ML-r²SCAN gives MgScCuTe2Se [Cmcm, no. 63] a r2SCAN band gap before spin-orbit correction of 0.56 eV.

ML-r2SCAN+U gives HfVP6C4O6 [Pmm2] a maximum local magnetic moment of 1.95 μB.